# Surrogate-model predictions

Sc<sub>2</sub>Ga [I4/mcm, tetragonal] by ML-DFT-r2SCAN -> ω<sub>p</sub> 3.05 eV